Estimated by a model fitted to DFT

Ni (111) (Fm-3m)/TiO2 (110) (P42/mnm) stack; ML-estimated r2SCAN+rVV10 (remark: this method failed a lab check: work of separation); work of interfacial separation 1.27 J/m2
Nb6C5 (11-1) (C2/m)/CuSbS2 (001) (Pnma) stack; ML-estimated r2SCAN+rVV10 (remark: this method failed a lab check: work of separation); work of interfacial separation 2.66 J/m2
R-3 BiI3(01-12) on F-43m ZnS(110); ML-estimated r2SCAN+rVV10; work of interfacial separation 0.23 J/m2
Pnnm NiSb2(010) on R-3m NaYS2(0001); ML-estimated r2SCAN+rVV10 (remark: this method failed a lab check: work of separation); work of interfacial separation 0.4 J/m2
F-43m CdTe(100) on Cmce KO(010); ML-estimated r2SCAN+rVV10; work of interfacial separation 0.69 J/m2
YF3 (111) covered by Ru (0001); ML-estimated r2SCAN+rVV10 (remark: this method failed a lab check: a work of adhesion's change between two substrates); work of separation (WoS) 0.71 J/m2
ScB2 (11-20) (P6/mmm)/HfGeO4 (103) (I41/a) stack; ML-estimated r2SCAN+rVV10 (remark: this method failed a lab check: work of separation); work of interfacial separation 2.81 J/m2
TiB2 (10-12) (P6/mmm)/PdAs2 (100) (Pa-3) stack; ML-estimated r2SCAN+rVV10; work of interfacial separation 3.14 J/m2
InSe (0001) (P63/mmc)/RbDyS2 (0001) (R-3m) stack; ML-estimated r2SCAN+rVV10; work of interfacial separation 0.24 J/m2
α-cristobalite-type SiO2 (101) covered by Ga (010); ML-estimated r2SCAN+rVV10 (remark: this method failed a lab check: a work of adhesion's change between two substrates); work of separation (WoS) 0.24 J/m2
Be (10-10) (P63/mmc)/TbMg (111) (Pm-3m) stack; ML-estimated r2SCAN+rVV10; work of interfacial separation 2.23 J/m2
C-terminated Ti3AlC (001) covered by Ta (110); ML-estimated r2SCAN+rVV10 (remark: this method has passed no lab check, and failed one on pairs that react); work of separation (WoS) 4.2 J/m2
HgCdTe2 (100) (P-4m2) [zincblende (110)]/IrSb3 (110) (Im-3) stack; ML-estimated r2SCAN+rVV10; work of interfacial separation 1 J/m2
YGe3 (010) (Cmcm)/SrTl (110) (Pm-3m) stack; ML-estimated r2SCAN+rVV10; work of interfacial separation 1.68 J/m2
P-6m2 MoC(11-20) on Pm-3m ZrIr3(110); ML-estimated r2SCAN+rVV10; work of interfacial separation 5.1 J/m2
Hf2Si (211) (I4/mcm)/Pt (100) (Fm-3m) stack; ML-estimated r2SCAN+rVV10; work of interfacial separation 5.6 J/m2
FeCo (110) (Pm-3m)/La2O2Se (01-11) (P-3m1) stack; ML-estimated r2SCAN+rVV10 (remark: this method failed a lab check: work of separation); work of interfacial separation 1.44 J/m2
C49-type TiSi2 (001) covered by Pd (111); ML-estimated r2SCAN+rVV10 (remark: this method has passed no lab check, and failed one on pairs that react); work of separation (WoS) 4.28 J/m2
Bi4Se3 (0001) (R-3m)/NiTe2 (0001) (P-3m1) stack; ML-estimated r2SCAN+rVV10; work of interfacial separation 0.44 J/m2
P6/mmm YCo5(11-21) on P42/mnm IrO2(110); ML-estimated r2SCAN+rVV10; work of interfacial separation 3.37 J/m2
C2/c Nb2O5(100) on P41212 SiO2(101); ML-estimated r2SCAN+rVV10; work of interfacial separation 2.63 J/m2
Tl (10-10) (P63/mmc)/TaTe2 (20-1) (C2/m) stack; ML-estimated r2SCAN+rVV10; work of interfacial separation 0.67 J/m2
Mo (100) (Im-3m)/ZrSi (111) (Cmcm) stack; ML-estimated r2SCAN+rVV10; work of interfacial separation 4.05 J/m2
ScAl3 (100) (Pm-3m)/Co2MnGa (100) (Fm-3m) stack; ML-estimated r2SCAN+rVV10; work of interfacial separation 5.18 J/m2
TaMoN (001) (P4/nmm)/PbS (100) (Fm-3m) stack; ML-estimated r2SCAN+rVV10 (remark: this method failed a lab check: work of separation); work of interfacial separation 1.41 J/m2
Pt3Ge (101) (I4/mcm)/Nb2O5 (100) (C2/c) stack; ML-estimated r2SCAN+rVV10 (remark: this method failed a lab check: work of separation); work of interfacial separation 1.03 J/m2
ZrRu (100) (Pm-3m)/CuInSe2 (110) (I-42d) stack; ML-estimated r2SCAN+rVV10 (remark: this method failed a lab check: work of separation); work of interfacial separation 2.56 J/m2
Ta (111) (Im-3m)/LaCuO3 (01-12) (R-3c) stack; ML-estimated r2SCAN+rVV10; work of interfacial separation 7.71 J/m2
NiB (111) (Cmcm)/WB (001) (I41/amd) stack; ML-estimated r2SCAN+rVV10; work of interfacial separation 3.76 J/m2
Fm-3m SnTe(110) on P3121 B2O3(01-11); ML-estimated r2SCAN+rVV10; work of interfacial separation 0.24 J/m2
C2/c GdNbO4(110) on Pmn21 Cu2HgSiS4(010); ML-estimated r2SCAN+rVV10; work of interfacial separation 0.58 J/m2
P6/mmm TaB2(10-11) on P6/mmm TiB2(0001); ML-estimated r2SCAN+rVV10; work of interfacial separation 5.51 J/m2